# Values estimated by a neural network for materials that may not exist

[an ML model of a learned potential] melt-quenched amorphous Si0.66Ta0.17La0.17O2: mass per unit volume = 3.79 g/cm³
[ML-r2SCAN meta-GGA] Zr2Ga on an O-terminated diamond(100) substrate: interface energy per unit area = -5.68 J m⁻²
[ML-r2SCAN+rVV10 with HSE06 band edges] Fm-3m MgO(100) on Pnma BaI2(001): valence band step from BaI2 to MgO = -0.68 eV
[ML-r2SCAN meta-GGA] Al3Ni/HfSiO4, with 4.5 O/nm² at the interface (remark: a learned potential made the glass): unrelaxed work of separation = 1.88 J m⁻²